Estimates, from a fitted model

# ML-estimated a lattice parameter [Å]; ML-estimated formation enthalpy per atom [eV atom⁻¹]; ML-estimated Debye temperature [K]; ML-estimated atomic volume Ω [Å^3]
Na₄Ti₃Rh₃ClO₁₂ (No. 218) | 7.63 -2.2 403 12.7
I4/mmm CaCo1.01Ni0.99As2 | 4.053 -0.65 283 16.6
Tb₂S₂Cd (No. 127) | 6.148 -1.7 252 23
BaZn₂Bi₂ (No. 164) | 4.698 -0.48 180 30
La₁.₂₁Nd₀.₇₉Zr₂O₇ (No. 227) | 11.05 -3.8 501 14.1
DyMnAs (No. 194) | 4.328 -1.0 294 19.5
HoPt₁₀W₂ (No. 139) | 5.499 -0.44 272 15.7
P4/mbm Ho1.95Dy0.05Ni1.78In | 7.59 -0.55 255 20
Fm-3m Mg3Pd20Sn6 | 7.61 -0.61 240 16.1
TmYBi (No. 216) | 4.674 -0.8 209 28
Y₆Fe₀.₈₅Cd₀.₁₅Sb₂ (No. 189) | 8.55 -0.69 257 27
GaAs₀.₄₃P₀.₅₇ (No. 216) | 5.448 -0.47 389 21
F-43m MgNd4Rh | 14.49 -0.37 176 29
Rb₂PdI₄ (No. 123) | 7.64 -1.1 107 45
Re₂FeIn (No. 139) | 4.699 0.12 277 15.1
YCoMn₁₁ (No. 139) | 8.40 -0.09 411 14.0